Estimated by a model fitted to DFT

We ran ML-predicted r²SCAN+rVV10 on hexagonal Ru$_7$B$_3$ (0001) on top of hexagonal LaSeF (0001) (remark: this method failed a lab check: work of separation) and found that its work of separation is 1.34 J/m².

When P6/mmm AlB2(10-12) on P3121 BaZnO2(01-12) is calculated with ML-predicted r²SCAN+rVV10 (remark: this method failed a lab check: work of separation), the work of separation is 1.64 J/m².

We ran ML-predicted r²SCAN+rVV10 on hexagonal MoS$_2$ (0001) on top of hexagonal LiO (0001) and found that its work of separation is 0.48 J/m².

We ran ML-predicted r²SCAN+rVV10 on R-3m Sb(0001) on Pm-3m Pd3Sn(111) and found that its work of separation is 1.29 J/m².

When bcc Cr (100) on top of orthorhombic SrN$_6$ (001) is calculated with ML-predicted r²SCAN+rVV10 (remark: this method failed a lab check: work of separation), the work of separation is 1.81 J/m².

When rhombohedral Y$_2$C (10$\bar{1}$4) on top of antifluorite K$_2$S (110) is calculated with ML-predicted r²SCAN+rVV10 (remark: this method failed a lab check: work of separation), the work of separation is 0.76 J/m².

We ran ML-predicted r²SCAN+rVV10 on Fm-3m LuS(100) on I4/mcm CoSn2(110) and found that its work of separation is 1.52 J/m².

We ran ML-predicted r²SCAN+rVV10 on CuAu(101) on HfSi(210) (FeB structure) (remark: this method has passed no lab check, and failed one on pairs that react) and found that its work of separation is 2.87 J/m².

When Pm-3m FeCo(110) on I4/mcm W5Si3(110) is calculated with ML-predicted r²SCAN+rVV10, the work of separation is 4.51 J/m².

We ran ML-predicted r²SCAN+rVV10 on hexagonal Cd (0001) on top of orthorhombic PtO$_2$ (100) (remark: this method failed a lab check: work of separation) and found that its work of separation is 2.42 J/m².

We ran ML-predicted r²SCAN+rVV10 on P6/mmm TaB2(0001) on Fm-3m Co(111) and found that its work of separation is 5.6 J/m².

When bcc W (100) on top of rock-salt TbAs (100) is calculated with ML-predicted r²SCAN+rVV10, the work of separation is 2.77 J/m².